Estimated by a model fitted to DFT

{"formula": "HfZrO4", "sg": "Pc", "case": "Ti on Zr's site next to Y on Zr's site, an ordered alloy", "xc": "ML-estimated HSE06", "binding energy of the complex (Ti_Zr[+] + Y_Zr[0] → (Ti_Zr–Y_Zr)[+], energy cost of separating the pair) [eV]": 0.32}
{"formula": "wurtzite gallium nitride", "sg": "P63mc", "case": "Sc–Cu defect pair (Sc_Ga–Cu_i)", "xc": "estimated HSE06", "remark": "shallow levels aren't counted", "(+/−) charge transition level above the VBM [eV]": 3.08}
{"formula": "polar orthorhombic hafnium oxide", "sg": "Pca21", "case": "Ni–vacancy defect pair (Ni_Hf–Vac_O)", "xc": "ML-predicted HSE06", "remark": "shallow levels aren't counted", "(4−/5−) charge transition level below the CBM [eV]": 0.29}
{"formula": "diamond-cubic silicon", "case": "vacancy-mediated Pt diffusion on the Si sublattice, neutral", "xc": "estimated r2SCAN", "migration barrier [eV]": 1.36}
{"formula": "4H-silicon carbide", "sg": "P63mc", "case": "Se–vacancy defect pair (Se_Si–Vac_C)", "xc": "ML-HSE06", "remark": "shallow levels aren't counted", "(+/0) charge transition level above the VBM [eV]": 1.6}
{"formula": "alpha-quartz germanium dioxide", "case": "N–Mn defect pair (N_O–Mn_i)", "xc": "estimated HSE06", "binding energy of the complex (N_O[0] + Mn_i[2+] → (N_O–Mn_i)[2+], energy cost of separating the pair) [eV]": 0.92}
{"formula": "θ-Al2O3", "sg": "C2/m", "case": "Li on Al's site next to Na on Al's site", "xc": "estimated HSE06", "binding energy of the complex (Li_Al[2−] + Na_Al[2−] → (Li_Al–Na_Al)[4−], energy cost of separating the pair) [eV]": -1.81}
{"formula": "beta-gallium oxide", "sg": "C2/m", "case": "Ge–Mn defect pair (Ge_Ga–Mn_Ga)", "xc": "ML-estimated HSE06", "remark": "shallow levels aren't counted", "(+/0) charge transition level below the CBM [eV]": 1.83}
{"formula": "zinc-blende cadmium telluride", "sg": "F-43m", "case": "Si–Li defect pair (Si_Cd–Li_i)", "xc": "ML-predicted HSE06", "binding energy of the complex (Si_Cd[0] + Li_i[+] → (Si_Cd–Li_i)[+], energy cost of separating the pair) [eV]": 0.26}
{"formula": "gallium antimonide-I", "case": "Co–Mn defect pair (Co_i–Mn_i)", "xc": "ML-HSE06", "binding energy of the complex (Co_i[+] + Mn_i[0] + e⁻ → (Co_i–Mn_i)[0], energy cost of separating the pair) [eV]": 0.36}
{"formula": "β-silicon nitride", "case": "Cd–Sc defect pair (Cd_Si–Sc_Si)", "xc": "ML-estimated HSE06", "remark": "shallow levels aren't counted", "(0/−) charge transition level above the VBM [eV]": 0.73}
{"formula": "WC-type tantalum nitride", "case": "vacancy-mediated Zn diffusion on the N sublattice", "xc": "ML-r2SCAN", "migration barrier [eV]": 4.79}
{"formula": "C", "sg": "Fd-3m", "case": "Ca on C's site next to Fe on C's site", "xc": "surrogate HSE06", "binding energy of the complex (Ca_C[0] + Fe_C[+] → (Ca_C–Fe_C)[+], energy cost of separating the pair) [eV]": 5.28}
{"formula": "ceria (CeO2)", "case": "complex of a Mn-for-Ce substitution and a Mo-for-Ce substitution", "xc": "ML-HSE06", "remark": "shallow levels aren't counted", "(4+/3+) charge transition level above the VBM [eV]": 0.55}
{"formula": "alpha-quartz silica", "case": "Br–Sn defect pair (Br_O–Sn_Si)", "xc": "ML-HSE06", "remark": "shallow levels aren't counted", "(2+/+) charge transition level above the VBM [eV]": 0.16}
{"formula": "2H-aluminum nitride", "case": "Cl–Sc defect pair (Cl_N–Sc_Al)", "xc": "estimated HSE06", "binding energy of the complex (Cl_N[2+] + Sc_Al[0] → (Cl_N–Sc_Al)[2+], energy cost of separating the pair) [eV]": 0.23}
{"formula": "anatase (titanium dioxide)", "case": "Cu–Mg defect pair (Cu_Ti–Mg_Ti)", "xc": "ML-estimated HSE06", "binding energy of the complex (Cu_Ti[−] + Mg_Ti[2−] → (Cu_Ti–Mg_Ti)[3−], energy cost of separating the pair) [eV]": 0.12}
{"formula": "monoclinic zirconia", "sg": "P21/c", "case": "C–Fe defect pair (C_O–Fe_Zr)", "xc": "surrogate HSE06", "remark": "shallow levels aren't counted", "(0/3−) charge transition level above the VBM [eV]": 3.67}
{"formula": "cuprite cuprous oxide", "case": "diffusion of interstitial Bi, +5 charge state", "xc": "surrogate r2SCAN", "migration barrier [eV]": 1.4}
{"formula": "B1 magnesium oxide", "case": "Ba–K defect pair (Ba_Mg–K_Mg)", "xc": "surrogate HSE06", "remark": "shallow levels aren't counted", "(2+/+) charge transition level above the VBM [eV]": 0.27}
{"formula": "bixbyite indium oxide", "sg": "Ia-3", "case": "Sc–N defect pair (Sc_In–N_i)", "xc": "estimated HSE06", "binding energy of the complex (Sc_In[0] + N_i[0] → (Sc_In–N_i)[0], energy cost of separating the pair) [eV]": 0.41}
{"formula": "zinc-blende ZnS", "case": "Mn–vacancy defect pair (Mn_Zn–Vac_S)", "xc": "ML-predicted HSE06", "binding energy of the complex (Fermi energy at mid-gap, energy cost of separating the pair) [eV]": 0.64}
{"formula": "zinc-blende gallium arsenide", "case": "vacancy-mediated W diffusion on the Ga sublattice, neutral", "xc": "surrogate HSE06", "migration barrier [eV]": 2.22}
{"formula": "tetragonal strontium titanate", "case": "Sb–Y defect pair (Sb_Ti–Y_Sr)", "xc": "ML-predicted HSE06", "binding energy of the complex (Sb_Ti[0] + Y_Sr[+] → (Sb_Ti–Y_Sr)[+], energy cost of separating the pair) [eV]": -0.16}
{"formula": "zinc-blende indium phosphide", "sg": "F-43m", "case": "C–W defect pair (C_P–W_In)", "xc": "ML-predicted HSE06", "binding energy of the complex (neutral pair from neutral constituents, energy cost of separating the pair) [eV]": 1.82}
{"formula": "GaP", "sg": "F-43m", "case": "W migration by the interstitial mechanism, zinc-blende, charge +1", "xc": "ML-estimated r2SCAN", "migration barrier [eV]": 1.26}
{"formula": "diamond-cubic germanium", "sg": "Fd-3m", "case": "Cl–O defect pair (Cl_Ge–O_i)", "xc": "surrogate HSE06", "remark": "shallow levels aren't counted", "(0/−) charge transition level above the VBM [eV]": 0.73}
{"formula": "hexagonal La2O3", "sg": "P-3m1", "case": "Ga on La's site next to interstitial Cu", "xc": "ML-HSE06", "remark": "shallow levels aren't counted", "(−/2−) charge transition level below the CBM [eV]": 0.33}
{"formula": "hexagonal boron nitride", "case": "Mg–Sr defect pair (Mg_B–Sr_B)", "xc": "ML-estimated HSE06", "binding energy of the complex (neutral pair from neutral constituents, energy cost of separating the pair) [eV]": 2.22}
{"formula": "zircon-type hafnium silicate", "case": "C–Na defect pair (C_Si–Na_Hf)", "xc": "estimated HSE06", "binding energy of the complex (C_Si[0] + Na_Hf[2−] → (C_Si–Na_Hf)[2−], energy cost of separating the pair) [eV]": 1.23}
{"formula": "zinc-blende SiGe", "sg": "F-43m", "case": "Bi on Si's site next to a vacancy of Si, an ordered alloy", "xc": "estimated HSE06", "remark": "shallow levels aren't counted", "(−/2−) charge transition level below the CBM [eV]": 0.26}